crystal; symmetry; functional; absorption threshold for vertical transitions at α = 1 μm⁻¹ [eV]
Lu2GeI2; R-3m; ML-r²SCAN+rVV10 shifted to the HSE06 gap; 1.07
Ba2MnMoO6; I4/mmm; ML-r²SCAN+U shifted to the HSE06 gap; 2.31
Sc2GeO5; P2_1/c; ML-r²SCAN shifted to the HSE06 gap; 6.13
RbNiPdF5; Imma; ML-r²SCAN shifted to the HSE06 gap; 3.52
NaCaBrCl2; P21/m; ML-r²SCAN+rVV10 shifted to the HSE06 gap; 6.43
LaIClF; R3m; ML-r²SCAN+rVV10 shifted to the HSE06 gap; 4.26
Ga2(HPO3)3 (gallium phosphite); P6_3/m; ML-r²SCAN shifted to the HSE06 gap; 7.64
CaNiPdO4; Imma; ML-r²SCAN+U shifted to the HSE06 gap; 2.50
Fr3YAc2S6; C2/m; ML-r²SCAN+rVV10 shifted to the HSE06 gap; 3.59
Rb4MoO2N2; P-1; ML-r²SCAN shifted to the HSE06 gap; 3.57
Na6Al2O7; P2_1/c; ML-r²SCAN+U shifted to the HSE06 gap; 5.06
K2(HF2)2F; P-1; ML-r²SCAN shifted to the HSE06 gap; 5.95
Cs3KSnO4; Cc; ML-r²SCAN shifted to the HSE06 gap; 4.30
CsAg2LuCl6; Cc; ML-r²SCAN+rVV10 shifted to the HSE06 gap; 4.88
HgPu2Cl6; C2/m; ML-r²SCAN+rVV10 shifted to the HSE06 gap; 1.91
CuCd2(AsO4)2; P-1; ML-r²SCAN shifted to the HSE06 gap; 4.14
Cs2PdIF5; I4mm; ML-r²SCAN+rVV10 shifted to the HSE06 gap; 2.31
Al3Te5; Pnnm; ML-r²SCAN shifted to the HSE06 gap; 1.89
La3BiSe6; Cmc2_1; ML-r²SCAN shifted to the HSE06 gap with spin–orbit coupling; 1.66
(NH4)2PtBr6; Fm-3m; ML-r²SCAN+rVV10 shifted to the HSE06 gap; 2.63
double perovskite strontium magnesium molybdate; I4/m; ML-r²SCAN shifted to the HSE06 gap; 3.80
CdN2; Pna2_1; ML-r²SCAN shifted to the HSE06 gap; 2.90
C10F10BiN11; Cmc2_1; ML-r²SCAN+rVV10 shifted to the HSE06 gap; 5.35
ZnIn2Te2S2; P1; ML-r²SCAN+rVV10 shifted to the HSE06 gap; 1.99